Estimated by a model fitted to DFT

At the ML-estimated HSE level, the Sn-N pair (Sn_Hf–Nᵢ) in monoclinic hafnium oxide (remark: shallow levels aren't counted) shows a transition level ε(+2/+3) measured from the VBM of 1.19 eV.

At the ML-predicted HSE level, the Be-Cl pair (Be_C–Clᵢ) in carbon [Fd-3m] shows a binding energy of the complex (> 0 is attractive) for EF at the VBM of 4.31 eV.

According to estimated HSE, the Ga-Li pair (Ga_Hf–Li_Hf) in HZO [Pc] (an ordered alloy) has a binding energy of the complex (> 0 is attractive) for Fermi level at the host's own trapped hole's level of 0.69 eV.

At the ML-predicted HSE level, a B dopant on a Zr site paired with vanadium in an interstitial position in baddeleyite (zirconia) (remark: shallow levels aren't counted) shows a transition level ε(−3/−2) measured from the VBM of 5.2 eV.

According to ML-estimated HSE, the Na-S pair (Na_In–S_O) in bixbyite indium oxide [Ia-3] (remark: shallow levels aren't counted) has a transition level ε(+4/+5) measured from the VBM of 0.47 eV.

According to surrogate r²SCAN, diffusion of interstitial Bi in bulk 2H-tungsten disulfide [P6₃/mmc] (q = +3) has a migration barrier of 1.59 eV.

At the estimated HSE level, the Zr-Fe pair (Zr_Ga–Feᵢ) in beta-gallium oxide [C2/m] shows a binding energy of the complex (> 0 is attractive) for (Zr_Ga–Feᵢ)•• from Zr_Ga• + Feᵢ• of -0.47 eV.

According to ML-HSE, the N-Pd pair (N_C–Pd_C) in 4H-silicon carbide (remark: shallow levels aren't counted) has a transition level ε(0/+1) measured from the VBM of 1.56 eV.

According to estimated HSE, the Ga-Fe pair (Ga_Be–Feᵢ) in wurtzite beryllium oxide [P6₃mc] has a binding energy of the complex (> 0 is attractive) for (Ga_Be–Feᵢ)′′′′′ from Ga_Be′′′ + Feᵢ′′ of 0.12 eV.

At the surrogate HSE level, the Fe-Li pair (Fe_Al–Li_Al) in wurtzite aluminum nitride [P6₃mc] (remark: shallow levels aren't counted) shows a transition level ε(−3/−2) measured from the VBM of 4.64 eV.

According to surrogate r²SCAN, diffusion of interstitial As in diamond-cubic silicon [Fd-3m] (q = +3) has a migration barrier of 1.43 eV.

According to ML-HSE, B on Al's site next to interstitial C in theta-Al2O3 [C2/m] (remark: shallow levels aren't counted) has a transition level ε(+2/+3) measured from the VBM of 0.2 eV.

According to ML-HSE, the Sr-Y pair (Sr_Zn–Y_Zn) in B4 zinc oxide has a binding energy of the complex (> 0 is attractive) for neutral pair from neutral constituents of -0.01 eV.

At the ML-predicted HSE level, the vacancy-K pair (Va_Si–Kᵢ) in alpha-quartz silica [P3₂21] (remark: shallow levels aren't counted) shows a transition level ε(−2/−1) measured from the VBM of 4.85 eV.

At the ML-r²SCAN level, diffusion of interstitial C in zincblende gallium arsenide [F-43m] (q = -2) shows a migration barrier of 1.04 eV.

At the ML-predicted HSE level, Mn on W's site next to Nb on W's site in 2H-WSe2 [P63/mmc] shows a binding energy of the complex (> 0 is attractive) for EF at midgap of 0.18 eV.

At the ML-predicted r²SCAN level, diffusion of interstitial B in wurtzite gallium nitride [P6₃mc] (q = -1) shows a migration barrier of 1.8 eV.

According to ML-HSE, the C-Cd pair (C_Zn–Cd_Zn) in sphalerite zinc telluride has a binding energy of the complex (> 0 is attractive) for (C_Zn–Cd_Zn)•• from C_Zn•• + Cd_Zn× of 0.23 eV.

According to ML-HSE, the O-O pair (O_Se–O_Se) in cubic zinc selenide has a binding energy of the complex (> 0 is attractive) for EF at the CBM of 0.12 eV.

According to ML-r²SCAN, diffusion of interstitial Br in garnet YAG [Ia-3d] (q = +1) has a migration barrier of 1.13 eV.

At the estimated HSE level, the N-Se pair (N_O–Se_O) in hafnon (hafnium silicate) shows a binding energy of the complex (> 0 is attractive) for (N_O–Se_O)•• from N_O• + Se_O• of 1.88 eV.

At the estimated HSE level, the Ca-Fe pair (Ca_Ge–Feᵢ) in rutile germanium dioxide [P4₂/mnm] shows a binding energy of the complex (> 0 is attractive) for (Ca_Ge–Feᵢ)× from Ca_Ge′′ + Feᵢ•• of 2.3 eV.

According to surrogate HSE, the As-P pair (As_Mg–P_O) in periclase (magnesium oxide) (remark: shallow levels aren't counted) has a transition level ε(0/+1) measured from the VBM of 3.01 eV.

At the estimated HSE level, the Al-Fe pair (Al_Y–Feᵢ) in cubic yttrium oxide shows a binding energy of the complex (> 0 is attractive) for (Al_Y–Feᵢ)•• from Al_Y× + Feᵢ•• of 0.97 eV.

According to surrogate HSE, Sb on In's site next to interstitial Mn in zinc-blende InP [F-43m] has a binding energy of the complex (> 0 is attractive) for (Sb_In–Mnᵢ)• from Sb_In• + Mnᵢ× of 0.35 eV.

According to ML-predicted HSE, the Sn-C pair (Sn_Ti–Cᵢ) in rutile titanium dioxide [P4₂/mnm] has a binding energy of the complex (> 0 is attractive) for (Sn_Ti–Cᵢ)•• from Sn_Ti× + Cᵢ•• of 0.1 eV.

At the ML-predicted HSE level, As on Ge's site next to interstitial Li in diamond-cubic Ge [Fd-3m] (remark: shallow levels aren't counted) shows a transition level ε(0/+2) measured from the VBM of 0.56 eV.

According to ML-HSE, the Ba-Mg pair (Ba_Ga–Mg_Ga) in zincblende gallium phosphide has a binding energy of the complex (> 0 is attractive) for (Ba_Ga–Mg_Ga)′′ from Ba_Ga′ + Mg_Ga′ of -0.26 eV.

At the ML-estimated r²SCAN level, Va_F-mediated S_F diffusion in fluorite-type calcium fluoride [Fm-3m] (q = +2) shows a migration barrier of 1.68 eV.

According to ML-estimated r²SCAN, diffusion of interstitial Fe in orthorhombic disilicon dinitride oxide [Cmc2₁] (q = +1) has a migration barrier of 0.47 eV.

At the ML-estimated r²SCAN level, diffusion of interstitial I in rutile tin dioxide [P4₂/mnm] (q = +1) shows a migration barrier of 0.62 eV.

According to ML-HSE, Na on In's site next to a vacancy of In in InGaZnO4 [P2/m] (an ordered alloy) (remark: shallow levels aren't counted) has a transition level ε(−5/−4) measured from the VBM of 2.49 eV.